monoclinic Al1 Au1 Si1 (P2/c) by ML-DFT (r2SCAN) -> electron-phonon resistivity at 300 K 23.4 μΩ cm
Ba3BiO3Cl3 (Pnma) by ML-DFT (r2SCAN) -> ε_s 9.6